crystal  symmetry  theory  remark  result
amorphous Zr<sub>0.64</sub>Y<sub>0.19</sub>Zn<sub>0.17</sub>O<sub>1.49</sub>N<sub>0.17</sub>  -  ML-r²SCAN+rVV10  a learned potential made the glass  Young's modulus E 130 GPa
NiFe<sub>2</sub>SiO<sub>6</sub>  Pnma  ML-hybrid DFT (HSE06)  -  estimated E<sub>gap</sub> 3.26 eV
CsRbTl<sub>2</sub>Te<sub>4</sub>  I422  ML-DFT (r2SCAN)  -  κ<sub>L</sub> (avg., isotopically pure, 300 K, r2SCAN-BTE) 0.45 W/m·K
amorphous (B<sub>2</sub>O<sub>3</sub>)<sub>0.515</sub>(SrO)<sub>0.242</sub>(SiO<sub>2</sub>)<sub>0.242</sub>  -  ML-DFT (r2SCAN)  a learned potential made the glass  zero-frequency dielectric constant 5.57